Surrogate-model predictions for known or invented materials (not calculations).

At the ML-r2SCAN+rVV10 level, triclinic C₆H₇K₂NO₉S (P1̄, No. 2) shows a hole mass of 16 m_e.